# Machine-learning estimates for materials that may not exist (not simulated directly)

[ML-r2SCAN+rVV10] AgBIn4S8 (P-42m): vibrational free energy (600 K) = -137 meV/atom
[ML-DFT-r2SCAN] TmRuZn (Imma): colour CIELAB (L*) = 81